Machine-learning estimates, not calculations

[ML-HSE06] monoclinic HfO2 (space group P21/c), O on Hf's site next to P on Hf's site: pairing energy (O_Hf′′ + P_Hf′ ⇌ (O_Hf-P_Hf)′′′, isolated defects minus complex) = 1.35 eV
[ML-HSE06] wurtzite gallium nitride (space group #186), Mn_Ga–Mn_Ga center: pairing energy (EF = Ev + Eg/2, isolated defects minus complex) = 0.56 eV
[estimated HSE06] diamond cubic silicon, Fe_Si–Sn_Si center: pairing energy (Fe_Si• + Sn_Si× ⇌ (Fe_Si-Sn_Si)•, isolated defects minus complex) = 0.17 eV
[ML-predicted HSE06] ordered Hf₀.₅Zr₀.₅O₂ (space group #7), Li_Zr–Feᵢ center, long-range-ordered alloy: pairing energy (Li_Zr′′′ + Feᵢ× ⇌ (Li_Zr-Feᵢ)′′′, isolated defects minus complex) = 0.62 eV
[surrogate HSE06] β-gallium oxide (space group #12), Lu_Ga–Gaᵢ center: pairing energy (Fermi level at the host's own trapped hole's level, isolated defects minus complex) = 0.3 eV
[ML-predicted HSE06] monoclinic zirconia (space group #14), Si_Zr–Clᵢ center: pairing energy (Si_Zr• + Clᵢ•• ⇌ (Si_Zr-Clᵢ)•••, isolated defects minus complex) = 0.82 eV
[ML-predicted HSE06] quartz (silica) (space group #154), P_Si–Cuᵢ center: pairing energy (P_Si• + Cuᵢ•• ⇌ (P_Si-Cuᵢ)•••, isolated defects minus complex) = -2.03 eV
[ML-predicted HSE06] 4H-SiC (space group P63mc), Be on Si's site next to Lu on Si's site: pairing energy (Be_Si× + Lu_Si× ⇌ (Be_Si-Lu_Si)×, isolated defects minus complex) = 1.38 eV
[estimated HSE06] α-alumina, Be_Al–Alᵢ center: pairing energy (neutral pair from neutral constituents, isolated defects minus complex) = 8.56 eV
[ML-HSE06] periclase (magnesium oxide), B_Mg–Crᵢ center: pairing energy (B_Mg× + Crᵢ× ⇌ (B_Mg-Crᵢ)×, isolated defects minus complex) = 2.47 eV
[estimated HSE06] β-silicon nitride (space group #176), N_Si–Beᵢ center: pairing energy (EF = Ev + Eg/2, isolated defects minus complex) = 4.51 eV
[estimated HSE06] zinc-blende indium phosphide (space group #216), As_P–As_P center: pairing energy (n-type limit, EF = Ec, isolated defects minus complex) = 0 eV
[surrogate HSE06] bixbyite indium oxide (space group #206), Ga_O–Zr_In center: pairing energy (neutral pair from neutral constituents, isolated defects minus complex) = 1.03 eV
[surrogate HSE06] wurtzite aluminum nitride (space group #186), As_N–V_N center: pairing energy (As_N× + V_N× ⇌ (As_N-V_N)×, isolated defects minus complex) = 0.94 eV